However they are worded, all statements below give machine-learned estimates of the named method's results, not calculations or measurements. Some random noise has been added.

For a system consisting of Ru on Sn's site next to Ti on Sn's site in rutile SnO2 (P42/mnm), the surrogate HSE06 binding energy Eb (positive means attraction) for neutral pair from neutral constituents is 0.1 eV.
According to surrogate HSE06, the association energy for neutral pair from neutral constituents (isolated defects minus complex) for C on B's site next to interstitial Fe in h-BN (P63/mmc) equals 2.2 eV.
The entry for a vacancy of Ga next to interstitial Cu in CuAu-I ordered InGaAs2 (P-4m2, an ordered alloy) records the surrogate HSE06 complex binding energy for neutral defects (energy released on pairing) as 2.7 eV.
In this work, the association energy for neutral pair from neutral constituents (isolated defects minus complex) for the Mn-As pair (Mnᵢ–As_Te) in zinc-blende ZnTe at the surrogate HSE06 level is about 2.04 eV.
The surrogate HSE06 binding energy (neutral pair from neutral constituents, positive = bound) for a pair made of a missing As atom and As-site O in zinc-blende aluminium arsenide (No. 216) is about 1.4 eV.
